Surrogate-model predictions

wurtzite AlN, P at a N site paired with Sr on the Al site / ML-estimated HSE06 (remark: shallow levels aren't counted) / +3/+2 charge-state transition energy above the VBM: 1.02 eV
rock-salt MgO, In occupying one Mg site next to substitutional C on the O site / surrogate HSE06 (remark: shallow levels aren't counted) / transition level above valence band (0/-1): 3.76 eV
3C-SiC, Sc at a Si site paired with a C vacancy / ML-HSE06 (remark: shallow levels aren't counted) / thermodynamic charge transition level (+1/0) from the valence band: 1.65 eV
rhombohedral LaAlO3 (R-3c), P on Al's site next to a vacancy of La / estimated HSE06 (remark: shallow levels aren't counted) / -1/-3 ionization level above the VBM: 4.81 eV
zinc-blende GaAs, nearest-neighbour pair of the C interstitial and substitutional Li on the Ga site / ML-estimated HSE06 (remark: shallow levels aren't counted) / thermodynamic +1/0 level above the valence band: 0.1 eV
zinc-blende ZnS (F-43m), complex of Ag replacing a Zn atom and substitutional In on the Zn sublattice / surrogate HSE06 (remark: shallow levels aren't counted) / energy of the +1/0 transition above the valence band top: 0.26 eV
cubic Sc2O3 (Ia-3), Zr substituting for Sc adjacent to a single Cu atom replacing Sc / estimated HSE06 (remark: shallow levels aren't counted) / ε(-1/-3) − E_V: 5.58 eV
monoclinic ZrO2, O interstitial beside C substituting for O / surrogate HSE06 (remark: shallow levels aren't counted) / transition level for 0/-2 relative to the VBM: 3.73 eV
rutile TiO2 (P42/mnm), Na on Ti's site next to Nb on Ti's site / surrogate HSE06 (remark: shallow levels aren't counted) / ε(+1/0) above the valence band maximum: 0.29 eV
α-quartz SiO2 (P3221), substitutional Sr on the Si site paired with the B_Si substitutional defect at nearest-neighbour distance / ML-HSE06 (remark: shallow levels aren't counted) / location of ε(-1/-2) above the valence band edge: 3.55 eV
BN (F-43m), complex of an interstitial H atom and the Zr-on-B substitution at nearest-neighbour separation / ML-estimated HSE06 (remark: shallow levels aren't counted) / location of ε(0/-1) above the valence band edge: 5.71 eV
β-Si3N4 (P63/m), nearest-neighbour pair of C on the N sublattice and one Zr atom in place of a host Si atom / surrogate HSE06 (remark: shallow levels aren't counted) / +1/0 level, VBM-referenced: 1.27 eV
rutile GeO2 (P42/mnm), nearest-neighbour configuration of one Sn atom in place of a host Ge atom and the Mo_Ge substitutional defect / ML-predicted HSE06 (remark: shallow levels aren't counted) / +1/0 charge-state transition energy above the VBM: 3 eV
HfZrO4 (Pc), oxygen atom at an interstitial site beside tellurium at an oxygen site, an ordered alloy / ML-estimated HSE06 (remark: shallow levels aren't counted) / ε(+4/+2) − E_V: 1.52 eV
wurtzite ZnO, P on Zn's site next to Si on Zn's site / ML-HSE06 (remark: shallow levels aren't counted) / thermodynamic +5/+3 level above the valence band: 1.1 eV
cassiterite (SnO2), single Nb atom replacing Sn adjacent to the Be interstitial / ML-HSE06 (remark: shallow levels aren't counted) / energy of the +3/+1 transition above the valence band top: 2.74 eV
diamond cubic Si (Fd-3m), single Ag atom replacing Si immediately neighbouring Pd on the Si sublattice / ML-HSE06 (remark: shallow levels aren't counted) / E(+1/0) − E_VBM: 0.32 eV
m-HfO2, complex of substitutional Sc on the Hf sublattice and Se in place of one O atom / ML-estimated HSE06 (remark: shallow levels aren't counted) / E(+1/-1) − E_VBM: 2.19 eV
InGaZnO4 (P2/m), gallium at an oxygen site beside cadmium at a gallium site, an ordered alloy / ML-estimated HSE06 (remark: shallow levels aren't counted) / ε(0/-1) above the valence band maximum: 2.85 eV
wurtzite GaN, Ti replacing a Ga atom beside Mo on the Ga site / ML-estimated HSE06 (remark: shallow levels aren't counted) / transition level above valence band (+1/0): 2.67 eV
c-In2O3, Ga substituting for O and an extra Ni atom between lattice sites on neighbouring sites / ML-HSE06 (remark: shallow levels aren't counted) / ε(+1/0) above the valence band maximum: 2.53 eV
diamond, Cl on C's site next to interstitial Ni / ML-estimated HSE06 (remark: shallow levels aren't counted) / thermodynamic charge transition level (+1/0) from the valence band: 3.3 eV
2H-MoS2 (P63/mmc), B on Mo's site next to In on Mo's site / ML-HSE06 (remark: shallow levels aren't counted) / (-1/-2) level measured from the valence band maximum: 0.45 eV
beta-Ga2O3 (C2/m), substitutional silver on the gallium sublattice next to lutetium substituting for gallium / ML-predicted HSE06 (remark: shallow levels aren't counted) / ε(-1/-2) referenced to the valence band edge: 1.94 eV